Rough figures, taken from calculations and perturbed at random

crystal; symmetry; case; method; remark; result
monoclinic HfO2; -; In_Hf-S_O complex; approximate HSE06; a level of In_Hf–S_O may be missing; binding energy with the Fermi level at the conduction band's bottom 0.83 eV
4H-SiC; -; O replacing a C atom beside N on the C site; approximate HSE06; -; complex binding energy with E_F at the conduction band's bottom 0.83 eV
crystalline InGaZnO4, with Ga and Zn ordered in rows; -; nearest-neighbor pair of the gallium vacancy and nitrogen replacing an oxygen atom; approximate HSE06; "the host may rearrange around N_O–v_Ga(0); the host may rearrange around v_Ga(0); v_Ga can rearrange into a lower defect"; binding energy for all-neutral constituents 3.34 eV
wurtzite BeO; -; B on Be's site next to Li on Be's site; approximate HSE06; "some electrons of B_Be–Li_Be(-4) may be the host's own; B_Be–Li_Be(-4) may not be converged"; pair binding energy at total charge -4 -1.26 eV
bixbyite In2O3; -; Ti on the In sublattice next to Si on the In sublattice; approximate HSE06; -; fixed-charge binding energy (q = +2) 0.06 eV
wurtzite ZnO; P63mc; complex of lithium in place of one zinc atom and a N_O substitution; approximate HSE06; Li_Zn probably holds its hole too weakly here; binding energy (positive if they attract) (Li_Zn(-1) + N_O(0) → Li_Zn–N_O(-1)) -0.02 eV
h-BN; P63/mmc; 1NN complex of Mg on the B sublattice with one Al atom in place of a host B atom; approximate HSE06; Al_B–Mg_B(0) has rearranged away from the named sites; binding energy (positive if they attract) (Al_B(0) + Mg_B(0) → Al_B–Mg_B(0)) 0.83 eV
zinc-blende AlAs; -; Be_Al-Be_Al complex; approximate HSE06; -; binding energy for Be_Al(-1) + Be_Al(-1) + 2 h⁺ → Be_Al–Be_Al(0) -0.07 eV
rock-salt MgO; -; substitutional Li on the Mg site immediately neighbouring Al occupying one Mg site; approximate HSE06; -; binding energy evaluated at the valence band's top 0.41 eV
diamond cubic Si; -; complex of substitutional In on the Si sublattice and a Fe_i interstitial; approximate HSE06; -; neutral-state association energy 1.36 eV
α-quartz SiO2; -; nearest-neighbor pair of interstitial Na and C on the O site; approximate HSE06; -; reaction energy gain for C_O(-1) + Na_i(+1) → C_O–Na_i(0) 1.27 eV
β-Ga2O3; -; empty O lattice site next to S occupying one O site; approximate HSE06; -; binding energy evaluated at mid-gap 0.21 eV